formula & space group & theory & electron effective mass [electron masses] \\
\hline
C$_{14}$H$_{16}$O$_2$ & P2$_1$ & ML-DFT-r2SCAN & 4.8 \\
LiTa$_4$Al$_2$AgO$_{14}$ & P6$_3$/mmc & ML-r2SCAN+rVV10 & 1.03 \\
Sr$_3$NpSc$_3$Cl$_4$O$_9$ & P4mm & ML-DFT-r2SCAN & 21.0 \\
Ga$_{32}$O$_{47}$S & C2 & ML-DFT-r2SCAN & 0.28 \\
C$_5$H$_3$ClCuN$_2$O$_2$ & Pc & ML-r2SCAN+rVV10 & 14.7 \\
potassium dihydrogen vanadate (KVO$_2$(OH)$_2$) & P2$_1$2$_1$2$_1$ & ML-DFT-r2SCAN & 10.9 \\
CaSn$_2$S$_3$ & P2$_1$/m & ML-DFT-r2SCAN & 0.37 \\
Fr$_6$Ru$_3$O$_{14}$ & P3 & ML-DFT-HSE06 & 13.2 \\
Zn$_2$SiAs$_2$Se & I$\bar{4}$m2 & ML-r2SCAN+rVV10 & 0.156 \\
Sr$_3$Mg$_3$B$_4$Pd$_2$O$_{16}$ & C2/c & ML-DFT-r2SCAN & 5.3 \\
CdZn$_2$F$_6$ & P312 & ML-r2SCAN+rVV10 & 0.44 \\
K2MgCdBi2 & P-1 & ML-r2SCAN+rVV10 & 0.082 \\
RbCdAsS3 & P21/c & ML-r2SCAN+rVV10 & 1.47 \\
LiDyS2 & R-3m & ML-DFT-r2SCAN & 0.49 \\
CsInI4 & P21/c & ML-r2SCAN+rVV10 & 1.02 \\
CsCeTiO$_4$ & I4mm & ML-r2SCAN+U & 0.99 \\